Approximate values: calculated results with some random noise added.

In the approximate PBE0 description of the gallium–vacancy complex (Ga_Al–Vac_O) in alpha-aluminum oxide (#167), the E_bind (Ga_Al× + Vac_O× → (Ga_Al–Vac_O)×, > 0 is attractive) is about 1.67 eV.
Going by approximate hybrid DFT (HSE06), the E_bind (neutral pair from neutral constituents, > 0 is attractive) for the nitrogen–nitrogen complex (N_Si–Nᵢ) in Si (silicon) should be 2.80 eV.
Approximate r2SCAN+rVV10 with HSE06 band edges predicts the barrier height for holes going from SnS to CH for a CH/SnS van der Waals heterostructure (remark: this method failed a lab check: barrier for holes) to be about 0.25 eV.
For the Ga-on-Si defect in atomic layer 4 (site 4, next to 4 Si atoms) of the Si/amorphous Ti₀.₃₃Si₀.₆₇ junction, sample 1, we find the approximate HSE06+SOC ΔSBH for electrons to be about 0.95 eV.
The approximate DFT (r2SCAN) upper limit of the migration energy for three-dimensional diffusion for iron hopping between interstitial positions in zircon-type ZrSiO₄ (q = +3, unpaired electrons: 5) is 1.59 eV.
The Schottky barrier Φn for a Nb₅Se₄(110) (I4/m) contact on BiVO₄(111̄) (C2/c) (remark: this method failed a lab check: a barrier's change between two metals on one substrate), according to approximate r2SCAN+rVV10 with HSE06 band edges, is about 0.51 eV.
Our approximate r2SCAN+rVV10 with HSE06 band edges estimate of the barrier height for holes going from ZrSSe to WSeS for WSeS on ZrSSe (remark: this method failed a lab check: barrier for holes) is -0.8 eV.
The barrier height for holes going from InP to In₀.₅Al₀.₁₈₇₅Ga₀.₃₁₂₅As obtained with approximate HSE06+SOC for InP/In0.5Al0.1875Ga0.3125As on InP(110) is about -0.50 eV.
According to approximate hybrid DFT (HSE06), the 3D migration energy barrier Em for tungsten hopping between interstitial positions in zincblende boron arsenide (q = 0) (remark: In r2SCAN the search met a form with two or more host atoms on other elements' sites, 2.8 eV under the path's top) equals 3.79 eV.
Note that the approximate hybrid DFT (HSE06) E_bind (Fermi energy at the valence band edge, > 0 is attractive) for the oxygen–hydrogen complex (O_P–Hᵢ) in GaP (gallium(III) phosphide) is about 0.48 eV.
